Output of a DFT surrogate:

GaMn2O4 (space group P4122, no. 91) was studied in ML-r²SCAN+U and HSE06, where its εs equals 11.

Within ML-r²SCAN with HSE06 band edges, a film of VNi3 on CdS(0001) (remark: this method failed a lab check) is found to have a Schottky barrier to the conduction band of -0.1 eV.

Within ML-DFT (r2SCAN), the (010) surface of Li2Sn4Bi2S9 (space group Pmc21) is found to have a DFT-r2SCAN adsorption energy of atomic hydrogen of 0.2 eV.

Within ML-DFT (r2SCAN), amorphous SiO2/HfO2 with an oxide layer of Ra, at 3.6×10¹⁴ cations/cm² (remark: a learned potential made the glass; this method failed a lab check; the HfO2 is largely crystalline) is found to have a threshold-voltage change (ΔVTH) of -1.12 V.

CsGa2In2Pt3(111) surface (space group P4mm, no. 99) was studied in ML-r²SCAN+rVV10, where its WF equals 3.3 eV.

Within ML-r²SCAN+D3, a-Se-Ge-As-Si-S (25 at.% Ge, 13 at.% As, 11 at.% Si and 9 at.% S, balance Se) (remark: a learned potential made the glass) is found to have a ΔEf of -0.2 eV atom⁻¹.

Ba8Ca16Pt7Au (space group Pmmm) was studied in ML-r²SCAN+rVV10, where its intraband plasma frequency equals 1.8 eV.

K2MgO7V2(110) surface (space group P-421m, no. 113) (from the bulk band edges) was studied in ML-hybrid DFT (HSE06), where its ionization potential equals 7.4 eV.

Within ML-HSE06+SOC, Si0.78125Ge0.21875/Ge on GaAs(001) (remark: this method failed a lab check) is found to have a conduction band offset ΔEc (positive if lower in Si0.78125Ge0.21875) of 0.5 eV.

Within ML-DFT (r2SCAN), Cl3NNd2 (space group Pbcn, no. 60) (remark: 4f levels left out) is found to have an estimated band gap of 3.9 eV.

As2S26Ta2Tl15 (space group P2, no. 3) was studied in ML-r²SCAN+rVV10, where its E_f equals -0.5 eV atom⁻¹.

Within ML-r²SCAN+rVV10 with HSE06 band edges, the rhombohedral Ba2NF(10-14)/trigonal Nd2O2Se(0001) heterojunction (remark: 4f levels left out) is found to have a valence band offset ΔEv (positive if lower in Nd2O2Se) of 0.5 eV.